Machine-learning estimates, not calculations

Within ML-r2SCAN+rVV10, bcc W(111) on orthorhombic CuSbS<sub>2</sub>(001) (remark: this method failed a lab check: work of separation) is found to have a work of separation per unit area of 3.2 J m⁻².
Within ML-r2SCAN+rVV10, cubic MgAu(110) on cubic Li<sub>2</sub>Se(111) (remark: this method failed a lab check: work of separation) is found to have a work of separation per unit area of 0.5 J m⁻².
Pm-3m TlBr(100) on Fd-3m Si(110) was studied in ML-r2SCAN+rVV10, where its work of separation per unit area equals 0.8 J m⁻².
tetragonal Mn<sub>2</sub>Au(103) on tetragonal CuGaSe<sub>2</sub>(110) was studied in ML-r2SCAN+rVV10 (remark: this method failed a lab check: work of separation), where its work of separation per unit area equals 1.5 J m⁻².
tetragonal Mo<sub>2</sub>B(001) on cubic AlAs(100) was studied in ML-r2SCAN+rVV10 (remark: this method failed a lab check: work of separation), where its work of separation per unit area equals 3.7 J m⁻².
Fd-3m TiW(111) [bcc (111)] on R-3m YOF(0001) was studied in ML-r2SCAN+rVV10 (remark: this method failed a lab check: work of separation), where its work of separation per unit area equals 1.2 J m⁻².
hexagonal Ti<sub>2</sub>AlC(0001) on hexagonal Co(10-10) was studied in ML-r2SCAN+rVV10, where its work of separation per unit area equals 4.7 J m⁻².
Within ML-r2SCAN+rVV10, hexagonal Y<sub>5</sub>Ge<sub>3</sub>(0001) on hexagonal MoS<sub>2</sub>(0001) (remark: this method failed a lab check: work of separation) is found to have a work of separation per unit area of 1.4 J m⁻².
Within ML-r2SCAN+rVV10, Mo(110)/MoB<sub>2</sub>(10−14) (rhombohedral MoB<sub>2</sub> type) (remark: this method has passed no lab check, and failed one on pairs that react) is found to have an interface separation energy of 4.4 J m⁻².
Within ML-r2SCAN+rVV10, AgMg(110)/LiTaO<sub>3</sub>(11−20) (lithium niobate type) (remark: this method failed a lab check: a work of adhesion's change between two substrates) is found to have an interface separation energy of 1.3 J m⁻².
Within ML-r2SCAN+rVV10, hexagonal AuSn(10-11) on orthorhombic AuSn<sub>4</sub>(010) is found to have a work of separation per unit area of 1.1 J m⁻².
bcc Na(100) on tetragonal V<sub>8</sub>N(110) was studied in ML-r2SCAN+rVV10, where its work of separation per unit area equals 1.2 J m⁻².
R-3c LaAlO3(11-20) on Fm-3m SrO(100) was studied in ML-r2SCAN+rVV10, where its work of separation per unit area equals 0.8 J m⁻².
orthorhombic Ru<sub>2</sub>Si(100) on rhombohedral RbDyS<sub>2</sub>(10-11) was studied in ML-r2SCAN+rVV10 (remark: this method failed a lab check: work of separation), where its work of separation per unit area equals 1.5 J m⁻².
tetragonal W<sub>2</sub>B(101) on tetragonal TiH<sub>2</sub>(101) was studied in ML-r2SCAN+rVV10, where its work of separation per unit area equals 3.8 J m⁻².
Within ML-r2SCAN+rVV10, TiAl(101)/CoO-ended PtCoO<sub>2</sub>(01−11) (delafossite type) (remark: this method has passed no lab check, and failed one on pairs that react) is found to have an interface separation energy of 3.7 J m⁻².
hexagonal Zr(0001) on bcc Cs(111) was studied in ML-r2SCAN+rVV10, where its work of separation per unit area equals 0.7 J m⁻².
Within ML-r2SCAN+rVV10, tetragonal CoGa<sub>3</sub>(100) on pyrite-type PtAs<sub>2</sub>(110) (remark: this method failed a lab check: work of separation) is found to have a work of separation per unit area of 2.1 J m⁻².
Within ML-r2SCAN+rVV10, Pm-3m ScPd3(111) on P63/mmc Sm(0001) is found to have a work of separation per unit area of 3.1 J m⁻².
orthorhombic ZrGeTe<sub>4</sub>(010) on α-Mg<sub>3</sub>Sb<sub>2</sub>(0001) was studied in ML-r2SCAN+rVV10, where its work of separation per unit area equals 0.4 J m⁻².
I41md NbAs(101) on R-3m KErS2(0001) was studied in ML-r2SCAN+rVV10 (remark: this method failed a lab check: work of separation), where its work of separation per unit area equals 0.3 J m⁻².
cubic V<sub>3</sub>Ge(111) on rhombohedral Fe<sub>2</sub>O<sub>3</sub>(0001) was studied in ML-r2SCAN+rVV10 (remark: this method failed a lab check: work of separation), where its work of separation per unit area equals 3.5 J m⁻².
Within ML-r2SCAN+rVV10, F-43m AlAs(111)B on P4/mmm K2PdCl4(100) is found to have a work of separation per unit area of 0.4 J m⁻².
Within ML-r2SCAN+rVV10, tetragonal BaNb<sub>7</sub>O<sub>9</sub>(001) on tetragonal Ba<sub>2</sub>ZrO<sub>4</sub>(110) (remark: this method failed a lab check: work of separation) is found to have a work of separation per unit area of 1 J m⁻².